Surrogate-model predictions

{"compound": "Al(001) on ZrSi(210) (FeB structure)", "method": "surrogate r²SCAN+rVV10", "remark": "this method has passed no lab check, and failed one on pairs that react", "ideal work of separation [J/m²]": 2.32}
{"compound": "Fm-3m Au(110)/P-3m1 CaMg2N2(10-11)", "method": "surrogate r²SCAN+rVV10", "remark": "this method failed a lab check: work of separation", "ideal work of separation [J/m²]": 1.47}
{"compound": "Pm-3m YZn(111) on R-3m GeSb2Te4(0001)", "method": "surrogate r²SCAN+rVV10", "remark": "this method failed a lab check: work of separation", "ideal work of separation [J/m²]": 2.59}
{"compound": "Cu(111)/NbN(001) (rock salt type) stack", "method": "surrogate r²SCAN+rVV10", "remark": "this method has passed no lab check, and failed one on pairs that react", "ideal work of separation [J/m²]": 2.11}
{"compound": "Ce(111)/Li2O(110) (antifluorite type) stack", "method": "surrogate r²SCAN+rVV10", "remark": "this method failed a lab check: a work of adhesion's change between two substrates", "ideal work of separation [J/m²]": 1.37}
{"compound": "P4/mbm Nb3B2(100)/P42/mnm IrO2(100)", "method": "surrogate r²SCAN+rVV10", "ideal work of separation [J/m²]": 4.68}
{"compound": "F-43m SiC(111)B on Cmcm KCuO2(010)", "method": "surrogate r²SCAN+rVV10", "ideal work of separation [J/m²]": 1.04}
{"compound": "Pm-3m ScPt3(110)/C2/c Cu6Sn5(001)", "method": "surrogate r²SCAN+rVV10", "ideal work of separation [J/m²]": 3.39}
{"compound": "I4/mcm TiSb2(112) on P-31m BaSb2O6(11-20)", "method": "surrogate r²SCAN+rVV10", "remark": "this method failed a lab check: work of separation", "ideal work of separation [J/m²]": 2.53}
{"compound": "R-3m Sb(0001)/P63/mmc Ti(10-10)", "method": "surrogate r²SCAN+rVV10", "ideal work of separation [J/m²]": 2.76}
{"compound": "Immm K2PtS2(001)/Pca21 HfO2(100)", "method": "surrogate r²SCAN+rVV10", "ideal work of separation [J/m²]": 0.42}
{"compound": "Fddd TiGe2(010) on Fm-3m La(100)", "method": "surrogate r²SCAN+rVV10", "ideal work of separation [J/m²]": 2.47}
{"compound": "Pmmn Cu3Sn(001) on I4/mcm Co2B(110)", "method": "surrogate r²SCAN+rVV10", "ideal work of separation [J/m²]": 3.37}
{"compound": "Cmcm Fe3Al2Si4(001)/C2/m Nb6C5(11-1)", "method": "surrogate r²SCAN+rVV10", "ideal work of separation [J/m²]": 4.07}
{"compound": "P213 CoSi(111)/Pnma SrY2O4(100)", "method": "surrogate r²SCAN+rVV10", "remark": "this method failed a lab check: work of separation", "ideal work of separation [J/m²]": 0.95}
{"compound": "Fm-3m YH2(111)/Fm-3m ZrC(100)", "method": "surrogate r²SCAN+rVV10", "ideal work of separation [J/m²]": 2.04}
{"compound": "Pnma CaSnO3(010)/I-4 Cu2ZnSnSe4(100)", "method": "surrogate r²SCAN+rVV10", "ideal work of separation [J/m²]": 0.58}
{"compound": "P63mc Ru7B3(10-10)/P6/mmm MgB2(10-11)", "method": "surrogate r²SCAN+rVV10", "ideal work of separation [J/m²]": 3.9}
{"compound": "I4/mmm ZrAl3(101)/I-42d CuGaSe2(101)", "method": "surrogate r²SCAN+rVV10", "remark": "this method failed a lab check: work of separation", "ideal work of separation [J/m²]": 1.65}
{"compound": "R-3m AgInO2(01-12)/Pa-3 MgSe2(100)", "method": "surrogate r²SCAN+rVV10", "ideal work of separation [J/m²]": 1.04}
{"compound": "Ce(001)/Li3PO4(110) (lithiophosphate type) stack", "method": "surrogate r²SCAN+rVV10", "remark": "this method failed a lab check: a work of adhesion's change between two substrates", "ideal work of separation [J/m²]": 0.71}
{"compound": "I4/mmm In(110)/I41/a HfGeO4(001)", "method": "surrogate r²SCAN+rVV10", "remark": "this method failed a lab check: work of separation", "ideal work of separation [J/m²]": 0.46}
{"compound": "P-3m1 MgI2(0001)/I4/mmm La2O2Te(101)", "method": "surrogate r²SCAN+rVV10", "ideal work of separation [J/m²]": 0.24}
{"compound": "C2/m Ni3Sn4(100)/P-3m1 PtSe2(0001)", "method": "surrogate r²SCAN+rVV10", "ideal work of separation [J/m²]": 1.27}
{"compound": "Fm-3m LiF(100)/F-43m NbRuSb(100)", "method": "surrogate r²SCAN+rVV10", "ideal work of separation [J/m²]": 0.46}
{"compound": "P42/mnm TiO2(110) on Fm-3m Mg2Ge(110)", "method": "surrogate r²SCAN+rVV10", "ideal work of separation [J/m²]": 1.74}
{"compound": "Fd-3m LaRh2(111)/R-3m B6O(0001)", "method": "surrogate r²SCAN+rVV10", "remark": "this method failed a lab check: work of separation", "ideal work of separation [J/m²]": 4}
{"compound": "P6/mmm HfB2(0001) on P4/nmm TmOI(001)", "method": "surrogate r²SCAN+rVV10", "remark": "this method failed a lab check: work of separation", "ideal work of separation [J/m²]": 1.08}
{"compound": "Pm-3m ScAl3(111)/P63/mmc Ti(0001)", "method": "surrogate r²SCAN+rVV10", "ideal work of separation [J/m²]": 3.78}
{"compound": "Fm-3m HoN(100)/P63/mmc CaIn2P2(0001)", "method": "surrogate r²SCAN+rVV10", "ideal work of separation [J/m²]": 1.2}
{"compound": "P-3m1 Ho2O2Se(01-11) on R3m KBrO3(11-20)", "method": "surrogate r²SCAN+rVV10", "ideal work of separation [J/m²]": 0.71}
{"compound": "R-3c Al2O3(01-12) on Pnma Sr2Si(100)", "method": "surrogate r²SCAN+rVV10", "ideal work of separation [J/m²]": 1.03}